ML estimates for possibly hypothetical materials

Task: estimate the ML-HSE06 + spin-orbit coupling result for the junction between ZnCdS (56.25% Zn) and GaAs, strained to InAs (001) (remark: this method failed a lab check).
Answer: electron barrier from Zn0.5625Cd0.4375S into GaAs -0.24 eV